ML estimates for possibly hypothetical materials (not simulated directly)

We ran ML-DD-r2SCANH with spin-orbit coupling on orthorhombic KB3Te5 (P2_12_12) and found that its predicted energy gap is 2.1 eV. When a (110)-oriented surface of orthorhombic Os5Au3 (Immm) is calculated with ML-DFT-r2SCAN, the E_surf is 1.7 J/m^2. When tetragonal Y8Te (I4/mmm) is calculated with ML-DFT-PBEsol, the B_0 is 44 GPa. We ran ML-r2SCAN+U on SrV2O5 (Pmmn) and found that its predicted energy gap is 1.8 eV. When N(O) in tetragonal tungsten tetrabromide oxide (I4) is calculated with ML-DD-RSH-CAM (remark: further charges may be stable), the acceptor ionization energy (0/-1) is 1.1 eV. We ran ML-HSE06+SOC on an In0.4375Al0.5Ga0.0625P/Ga0.3125Al0.6875As heterostructure, pseudomorphic on In0.1875Ga0.8125As(001) (remark: this method failed a lab check) and found that its hole barrier from In0.4375Al0.5Ga0.0625P into Al0.6875Ga0.3125As is -0.4 eV. When cubic Mg7Sn2Sb2 (Fd-3m) is calculated with ML-r2SCAN+rVV10, the conduction-band effective mass is 0.27 m_0. When tetragonal SrHf4 (I4/m) is calculated with ML-DFT-r2SCAN, the room-temperature resistivity is 88 uOhm cm. We ran ML-DFT-r2SCAN on an Y3Ir/a-HfO2 stack (remark: a learned potential made the glass; this method failed a lab check) and found that its effective gate work function φ_m,eff is 3.3 eV. When neutral V(I) in rhombohedral SrCaPI (R3m) (under iodine-rich conditions) is calculated with ML-r2SCAN+rVV10, the defect formation enthalpy ΔH_f is 3.8 eV. We ran ML-r2SCAN+rVV10 on the (20-1) surface of Na2CeAg2S4 (C2/m) (from the bulk band edges) and found that its valence band maximum below the vacuum level is 4.7 eV. When a Si0.5625Ge0.3125Sn0.125/AlAs heterostructure, pseudomorphic on In0.25Al0.75P(001) is calculated with ML-HSE06+SOC (remark: this method failed a lab check), the hole barrier from Si0.5625Ge0.3125Sn0.125 into AlAs is 0.9 eV. When a film of a-Ge0.9Sn0.1O2 on 4H-SiC is calculated with ML-r2SCAN with hybrid band edges (remark: a learned potential made the glass; this method failed a lab check), the electron injection barrier is -0.3 eV. When Ba4Co3NbO12 (P1) is calculated with ML-r2SCAN+U, the conduction-band effective mass is 18 m_0. When Ba0.5Pb0.5TiO3/Ba0.5Pb0.5ZrO3 on BaSnO3(001) is calculated with an ML model of a dielectric-dependent hybrid+SOC (remark: this method failed a lab check), the hole barrier from Ba0.5Pb0.5TiO3 into Ba0.5Pb0.5ZrO3 is 0.2 eV. We ran ML-r2SCAN+rVV10 on triclinic Sr2Si2Po2MoOs3 (P1) and found that its predicted energy gap is 0.0 eV.